Formula  Symmetry  System  Functional  Lattice thermal conductivity κl in the absence of isotopic disorder [W/(m K)]
trigonal FeTiSbO₆  P3  at 300 K  ML-r²SCAN+U  9.6